Learned estimates of DFT results for possibly hypothetical materials (not simulated directly):

When La2PuGa6Ag in P63/mmc is calculated with ML-r2SCAN, the interband ε2 (1.25 eV) is 32.1.
When orthorhombic LaPdAs2 in Cmcm, #63 is calculated with ML-r2SCAN, the interband ε2 (1.25 eV) is 16.1.
We ran ML-r2SCAN on trigonal Ti3GaCN in P-3m1, #164 and found that its interband ε2 (1.25 eV) is 30.0.
We ran ML-r2SCAN on tetragonal V2Ni4Ir16Pd in P4/mmm, #123 and found that its interband ε2 (1.25 eV) is 68.
We ran ML-r2SCAN on Y4Ag2InAl in R-3m and found that its interband ε2 (1.25 eV) is 21.8.
When cubic Y2Ni3Si in F-43m, #216 is calculated with ML-r2SCAN, the interband ε2 (1.25 eV) is 30.1.
When rhombohedral ZrTe4Al3 in R-3m, #166 is calculated with ML-r2SCAN, the interband ε2 (1.25 eV) is 5.64.
We ran ML-r2SCAN on tetragonal Sr2O7Bi in P-4m2, #115 and found that its interband ε2 (1.25 eV) is 1.72.
When YIr2In5 in Immm is calculated with ML-r2SCAN, the interband ε2 (1.25 eV) is 26.1.
When orthorhombic Sr2Pt2Au in Immm, #71 is calculated with ML-r2SCAN, the interband ε2 (1.25 eV) is 15.6.
When tetragonal SrTiSGa2 in P4/nmm, #129 is calculated with ML-r2SCAN, the interband ε2 (1.25 eV) is 20.2.
We ran ML-r2SCAN+rVV10 on Ba2VSe5 in Cm and found that its interband ε2 (1.25 eV) is 4.33.